- monolayer ZrSe2 contacted by Ta(110): ML-r2SCAN+rVV10 ideal work of separation (unrelaxed) 2.31 J m⁻²
- monolayer GeSe contacted by PdBi2: ML-r2SCAN+rVV10 ideal work of separation (unrelaxed) 0.45 J m⁻²
- monolayer SnS contacted by Ru(10-11): ML-r2SCAN+rVV10 ideal work of separation (unrelaxed) 3.18 J m⁻²
- monolayer ZrNCl contacted by Pb(100): ML-r2SCAN+rVV10 ideal work of separation (unrelaxed) 0.28 J m⁻²
- monolayer BiOBr on Ti2CCl2: ML-r2SCAN+rVV10 ideal work of separation (unrelaxed) 0.23 J m⁻²
- monolayer InSe contacted by Zn(0001): ML-r2SCAN+rVV10 ideal work of separation (unrelaxed) 0.35 J m⁻²
- monolayer MoSi2N4 on Ag(111): ML-r2SCAN+rVV10 ideal work of separation (unrelaxed) 0.45 J m⁻²
- monolayer MoSSe (Se side down) contacted by TiSe2: ML-r2SCAN+rVV10 ideal work of separation (unrelaxed) 0.28 J m⁻²
- monolayer Bi2Te3 contacted by Td-MoTe2: ML-r2SCAN+rVV10 ideal work of separation (unrelaxed) 0.25 J m⁻²
- monolayer BiOI contacted by MoSi2(110): ML-r2SCAN+rVV10 ideal work of separation (unrelaxed) 0.59 J m⁻²
- monolayer PdSe2 on Nb(110): ML-r2SCAN+rVV10 ideal work of separation (unrelaxed) 5.27 J m⁻²
- monolayer PtTe2 contacted by Ni(100): ML-r2SCAN+rVV10 ideal work of separation (unrelaxed) 1.89 J m⁻²
- monolayer MoS2 contacted by TaC(100): ML-r2SCAN+rVV10 ideal work of separation (unrelaxed) 0.79 J m⁻²
- monolayer arsenene on Pd(111): ML-r2SCAN+rVV10 ideal work of separation (unrelaxed) 2.00 J m⁻²
- monolayer antimonene contacted by Ni(100): ML-r2SCAN+rVV10 ideal work of separation (unrelaxed) 1.97 J m⁻²
- monolayer HfSe2 contacted by ZrC(100): ML-r2SCAN+rVV10 ideal work of separation (unrelaxed) 0.69 J m⁻²
- monolayer SnS on TaSe2: ML-r2SCAN+rVV10 ideal work of separation (unrelaxed) 0.38 J m⁻²
- monolayer MoSSe (S side down) contacted by TiTe2: ML-r2SCAN+rVV10 ideal work of separation (unrelaxed) 0.28 J m⁻²
- monolayer ZrSe3 contacted by Pt(110): ML-r2SCAN+rVV10 ideal work of separation (unrelaxed) 2.15 J m⁻²
- monolayer GaS contacted by Sc(0001): ML-r2SCAN+rVV10 ideal work of separation (unrelaxed) 5.98 J m⁻²
- monolayer BiOCl on TiTe2: ML-r2SCAN+rVV10 ideal work of separation (unrelaxed) 0.22 J m⁻²
- monolayer WSSe (Se side down) on Tl(10-10): ML-r2SCAN+rVV10 ideal work of separation (unrelaxed) 0.37 J m⁻²
- monolayer WSSe (S side down) on Al(110): ML-r2SCAN+rVV10 ideal work of separation (unrelaxed) 0.59 J m⁻²
- monolayer SnSe on As(01-12): ML-r2SCAN+rVV10 ideal work of separation (unrelaxed) 0.44 J m⁻²